Output of a DFT surrogate for known or invented materials (not first-principles results).

Q: What does an ML model of a dielectric-dependent hybrid with spin–orbit coupling give for the β-Ga1.25Al0.75O3/β-Ga0.5Al1.5O3 heterojunction, (001) orientation, at the in-plane lattice constant of β-AlGaO3 (remark: this method failed a lab check)?
A: The barrier height for electrons going from β-Al0.75Ga1.25O3 to β-Al1.5Ga0.5O3 is 0.7 eV.

Task: estimate the ML model of a dielectric-dependent hybrid with spin–orbit coupling result for the strontium stannate/Ba0.5Pb0.5Hf0.75Sn0.25O3 heterojunction, (001) orientation, at the in-plane lattice constant of LSAT (remark: this method failed a lab check).
Answer: barrier height for electrons going from SrSnO3 to Ba0.5Pb0.5Hf0.75Sn0.25O3 0.4 eV

Task: estimate the ML model of a dielectric-dependent hybrid with spin–orbit coupling result for the β-Al0.5In0.25Ga1.25O3/β-In0.25Al0.75GaO3 heterojunction, (010) orientation, at the in-plane lattice constant of β-AlGaO3 (remark: this method failed a lab check).
Answer: barrier height for electrons going from β-Al0.5In0.25Ga1.25O3 to β-Al0.75In0.25GaO3 0.3 eV

Task: estimate the ML model of a dielectric-dependent hybrid with spin–orbit coupling result for K0.5Na0.5TaO3/PbZr0.5Hf0.5O3 on PrScO3(001) (remark: this method failed a lab check).
Answer: barrier height for electrons going from K0.5Na0.5TaO3 to PbZr0.5Hf0.5O3 0.3 eV

Task: estimate the ML model of a dielectric-dependent hybrid with spin–orbit coupling result for the Ba0.5Ca0.5Zr0.5Hf0.5O3/strontium zirconate heterojunction, (001) orientation, at the in-plane lattice constant of BaSnO3 (remark: this method failed a lab check).
Answer: barrier height for electrons going from Ba0.5Ca0.5Zr0.5Hf0.5O3 to SrZrO3 0.1 eV

Q: What does an ML model of a dielectric-dependent hybrid with spin–orbit coupling give for the β-Ga1.75Al0.25O3/β-Al1.25In0.25Ga0.5O3 heterojunction, (001) orientation, at the in-plane lattice constant of β-AlIn0.25Ga0.75O3 (remark: this method failed a lab check)?
A: The barrier height for electrons going from β-Al0.25Ga1.75O3 to β-Al1.25In0.25Ga0.5O3 is 0.5 eV.

Q: What does an ML model of a dielectric-dependent hybrid with spin–orbit coupling give for the lanthanum scandate/SrTi0.75Hf0.25O3 heterojunction, (001) orientation, at the in-plane lattice constant of KTa0.75Nb0.25O3 (remark: this method failed a lab check)?
A: The barrier height for electrons going from LaScO3 to SrHf0.25Ti0.75O3 is -2.5 eV.

Task: estimate the ML model of a dielectric-dependent hybrid with spin–orbit coupling result for the Sr0.5Ba0.5ZrO3/SrTi0.75Sn0.25O3 heterojunction, (001) orientation, at the in-plane lattice constant of Ba0.5Sr0.5HfO3 (remark: this method failed a lab check).
Answer: barrier height for electrons going from Ba0.5Sr0.5ZrO3 to SrSn0.25Ti0.75O3 -1.5 eV

Task: estimate the ML model of a dielectric-dependent hybrid with spin–orbit coupling result for the β-Al0.5In0.25Ga1.25O3/β-Ga1.25Al0.75O3 heterojunction, (−201) orientation, at the in-plane lattice constant of β-Al0.75Ga1.25O3 (remark: this method failed a lab check).
Answer: barrier height for electrons going from β-Al0.5In0.25Ga1.25O3 to β-Al0.75Ga1.25O3 0.4 eV

Task: estimate the ML model of a dielectric-dependent hybrid with spin–orbit coupling result for the β-Al0.75In0.5Ga0.75O3/β-Ga0.5Al1.5O3 heterojunction, (010) orientation, at the in-plane lattice constant of β-Al0.25Ga1.75O3 (remark: this method failed a lab check).
Answer: barrier height for electrons going from β-Al0.75In0.5Ga0.75O3 to β-Al1.5Ga0.5O3 1.6 eV

Task: estimate the ML model of a dielectric-dependent hybrid with spin–orbit coupling result for Sr0.5Ca0.5SnO3/AgSbO3 on SrTiO3(001) (remark: this method failed a lab check).
Answer: barrier height for electrons going from Sr0.5Ca0.5SnO3 to AgSbO3 -2.7 eV

Task: estimate the ML model of a dielectric-dependent hybrid with spin–orbit coupling result for the PbSn0.25Hf0.75O3/LaY0.75Al0.25O3 heterojunction, (001) orientation, at the in-plane lattice constant of PrScO3 (remark: this method failed a lab check).
Answer: barrier height for electrons going from PbHf0.75Sn0.25O3 to LaAl0.25Y0.75O3 2.8 eV

Task: estimate the ML model of a dielectric-dependent hybrid with spin–orbit coupling result for the β-Ga1.75In0.25O3/β-Ga1.25Al0.75O3 heterojunction, (001) orientation, at the in-plane lattice constant of β-Al1.5In0.25Ga0.25O3 (remark: this method failed a lab check).
Answer: barrier height for electrons going from β-In0.25Ga1.75O3 to β-Al0.75Ga1.25O3 0.9 eV

Task: estimate the ML model of a dielectric-dependent hybrid with spin–orbit coupling result for the calcium hafnate/yttrium indium oxide heterojunction, (001) orientation, at the in-plane lattice constant of KNbO3 (remark: this method failed a lab check).
Answer: barrier height for electrons going from CaHfO3 to YInO3 -1.2 eV

Q: What does an ML model of a dielectric-dependent hybrid with spin–orbit coupling give for the strontium titanate/Y0.5La0.5LuO3 heterojunction, (001) orientation, at the in-plane lattice constant of BiScO3 (remark: this method failed a lab check)?
A: The barrier height for electrons going from SrTiO3 to La0.5Y0.5LuO3 is 3.3 eV.

Q: What does an ML model of a dielectric-dependent hybrid with spin–orbit coupling give for β-Al0.5In0.5GaO3/β-Al0.75In0.25GaO3 on β-Al0.25Ga1.75O3(010) (remark: this method failed a lab check)?
A: The barrier height for electrons going from β-Al0.5In0.5GaO3 to β-Al0.75In0.25GaO3 is 0.7 eV.